Machine-learning estimates, not calculations

At the surrogate r2SCAN+rVV10 level, platinum(100) deposited on bismuth oxytelluride (101) (remark: this method failed a lab check: work of separation) shows a work of separation of 2.21 J/m².

According to surrogate r2SCAN+rVV10, TaMoN(001) deposited on scandium monogermanide (111) has a work of separation of 1.37 J/m².

According to surrogate r2SCAN+rVV10, Pm-3m CoGa(110) on I-42m V3S(110) has a work of separation of 3.07 J/m².

According to surrogate r2SCAN+rVV10, P63/mmc NiSb(0001) on P-6m2 InSe(0001) (remark: this method failed a lab check: work of separation) has a work of separation of 1.55 J/m².